Predictions of a model fitted to DFT for known or invented materials

Calculations on LaTaO4 (100) (P21/c) on top of SnSe2 (0001) (P-3m1) with ML-r2SCAN+rVV10 with HSE06 band edges yield a valence offset (film less substrate) of -0.46 eV.